Estimates for ideal, clean interfaces

surrogate r2SCAN+rVV10 gives cubic Laves phase ZrW<sub>2</sub> (110) on a bcc Mo (110) substrate an interfacial work of separation of 5.17 J/m^2.

surrogate r2SCAN+rVV10 predicts that monoclinic Nb<sub>6</sub>C<sub>5</sub> (11-1) on a monoclinic V<sub>2</sub>O<sub>5</sub> (001) substrate (remark: this method failed a lab check: work of separation) has an interfacial work of separation of 2.96 J/m^2.

surrogate r2SCAN+rVV10 gives rhombohedral Bi (01-12) on a rock-salt MgO (100) substrate (remark: this method failed a lab check: work of separation) an interfacial work of separation of 0.32 J/m^2.

surrogate r2SCAN+rVV10 predicts that Cu (111) deposited on Sn-terminated 211 MAX-structured Zr<sub>2</sub>SnC (0001) (remark: this method has passed no lab check, and failed one on pairs that react) has an interfacial work of separation of 2.67 J/m^2.

surrogate r2SCAN+rVV10 predicts that cubic GaN (110) on a pyrite-type RuTe<sub>2</sub> (100) substrate has an interfacial work of separation of 0.79 J/m^2.

surrogate r2SCAN+rVV10 predicts that Ru (0001) deposited on YB-terminated aluminium diboride-structured YB<sub>2</sub> (11−21) (remark: this method has passed no lab check, and failed one on pairs that react) has an interfacial work of separation of 4.39 J/m^2.

surrogate r2SCAN+rVV10 predicts that I4/mcm Mo5Si3(100) on Pm-3m FeRh(100) has an interfacial work of separation of 4.78 J/m^2.

surrogate r2SCAN+rVV10 predicts that P63/mmc Ta4AlC3(0001) on Fm-3m HgPo(110) has an interfacial work of separation of 2.68 J/m^2.

surrogate r2SCAN+rVV10 gives orthorhombic ScAlN<sub>2</sub> (010) [wurtzite (10-10)] on a cubic BeSe (100) substrate an interfacial work of separation of 2.36 J/m^2.

surrogate r2SCAN+rVV10 gives orthorhombic ZrPtGe (100) on a cubic LuPd (100) substrate an interfacial work of separation of 3.61 J/m^2.

surrogate r2SCAN+rVV10 gives bcc Nb (110) on a tetragonal K<sub>2</sub>PdCl<sub>4</sub> (100) substrate (remark: this method failed a lab check: work of separation) an interfacial work of separation of 1.91 J/m^2.

surrogate r2SCAN+rVV10 predicts that hexagonal Hf<sub>5</sub>Si<sub>3</sub> (0001) on an orthorhombic CaAg (010) substrate has an interfacial work of separation of 1.88 J/m^2.